compound & symmetry & case & theory & remark & result \\
\hline
HfTcO4 & P2/c, monoclinic & - & ML-HSE06 & - & predicted band-gap energy 3.1 eV \\
WMn7Al12Ge10 & R3, rhombohedral & - & ML-r2SCAN & - & bulk modulus K 99 GPa \\
La3PdIn2 & Cmmm, orthorhombic & - & ML-r2SCAN & - & plasma frequency ωp 3.0 eV \\
PdBi2–1L molybdenum disulfide interface & - & - & ML-r2SCAN+rVV10 & - & unrelaxed work of adhesion 0.4 J m⁻² \\
zinc oxide (000-1) with a Mo3Ge overlayer & - & - & ML-r2SCAN with HSE06 band edges & this method failed a lab check & n-type barrier height 0.0 eV \\
LiHgPSe4 & I-4, tetragonal & - & ML-TASK & - & predicted band-gap energy 2.4 eV \\
Na10Sc3Al3In4S20 & P-1, triclinic & temperature: 300 & ML-r2SCAN & - & κL (avg., isotopically pure, 300 K, r2SCAN-BTE) 1.0 W/(m K) \\
Ti2ZnGa3 & P3m1, trigonal & - & ML-r2SCAN & - & modulus of elasticity in shear 73 GPa \\
TiCoFe4 & F-43m & - & ML-r2SCAN & - & modulus of elasticity in shear 88 GPa \\
Ba2AgAu4Cr3 & P-4m2, tetragonal & - & ML-r2SCAN & - & plasma frequency ωp 2.5 eV \\
ZnZr5 & P4/mmm, tetragonal & - & ML-r2SCAN & - & bulk modulus K 96 GPa \\
aluminum arsenide (110) [F-43m] covered by zinc monoarsenide (010) [Pbca] & - & - & ML-r2SCAN+rVV10 & this method failed a lab check & work of separation W_sep 1.1 J m⁻² \\
Fr3HfF7 & Cm, monoclinic & - & ML-r2SCAN & - & formation energy per atom -3.5 eV/atom \\
La4GaSi3AsO15 & R-3 & - & ML-HSE06 & - & high-frequency dielectric constant 3.8 \\
Cu3Ga4Al3 (3 2 1) & Im-3m, cubic & - & ML-r2SCAN & - & WF 4.3 eV \\
vanadium nitride (100)–1L WSSe (S side down) interface & - & - & ML-r2SCAN+rVV10 with HSE06 band edges & this method failed a lab check & n-type barrier height 0.2 eV \\
Cd2Ge2As3P (3 1 0) & C2, monoclinic & - & ML-r2SCAN & - & E_surf 0.6 J m⁻² \\
MgCuTeAuSe2S2 & P2_1/m, monoclinic & - & ML-r2SCAN+rVV10 and PBEsol+U & - & high-frequency dielectric constant 14 \\
SrYGaO4 & Pnma & (010) surface, from the bulk band edges & ML-HSE06 & - & IP 6.0 eV \\
a-Zn25.3Ti17.6O50.2N6.9 & - & - & ML-r2SCAN & a learned potential made the glass & εs 21 \\
La5Si2Te2 & Pc & - & ML-r2SCAN & - & ħω_p (r²SCAN) 1.4 eV \\
PdIn on AlN(000-1) & - & - & ML-r2SCAN with HSE06 band edges & this method failed a lab check & n-type barrier height 3.7 eV \\
a-Te-Ge-B (30 at.% Ge and 14 at.% B, balance Te) & - & - & ML-r2SCAN+rVV10 & a learned potential made the glass & modulus of elasticity 27 GPa \\
Np9In12Pt2Rh4 (11-21) & P-6, hexagonal & - & ML-RPBE & - & *CH3 adsorption energy ΔE from RPBE 0.6 eV \\
Fd-3m LaNi2(111) on Fd-3m Bi2Sn2O7(110) & - & - & ML-r2SCAN+rVV10 with HSE06 band edges & this method failed a lab check & n-type barrier height 0.5 eV \\
CrTi7(CO3)16 & P-1, triclinic & - & ML-r2SCAN & - & formation energy per atom -1.9 eV/atom \\
a-Te-Se-As-Ge (20 at.% Se, 17 at.% As and 16 at.% Ge, balance Te) & - & - & ML-r2SCAN+rVV10 & a learned potential made the glass & modulus of elasticity 18 GPa \\
amorphous Sb41Ta7Se48Te4 & - & - & ML-r2SCAN & a learned potential made the glass & εs 29 \\
Ag3TaS4 & P-43m, cubic & at T = 300 K & ML-r2SCAN+rVV10 & - & isotopically pure lattice thermal conductivity 1.9 W/(m K) \\
Pnma Sb2S3(100) on P42/mnm SnO2(110) & - & - & ML-r2SCAN+rVV10 with HSE06 band edges & - & valence band lineup (Sb2S3 measured from SnO2) 2.4 eV \\
KNb6Sb2Te2C10 & I-43m, cubic & - & ML-r2SCAN & - & modulus of elasticity in shear 49 GPa \\
a-Sb-Se-Ge-Ag (34 at.% Se, 14 at.% Ge and 13 at.% Ag, balance Sb) & - & - & ML-r2SCAN+rVV10 & a learned potential made the glass & modulus of elasticity 32 GPa \\